Calculated results with some random noise added

[approximate HSE06] GaAs, Al_i, q = +3, zinc-blende: hopping barrier for long-range diffusion (in all three dimensions) = 0.57 eV
[approximate r2SCAN] germanium, Ge-site N with an adjacent Ge vacancy carrying total charge -1 (remark: At the lowest form or the saddle a carrier is only weakly bound, and spreads over much of the supercell): activation energy for migration (in all three dimensions) = 1.89 eV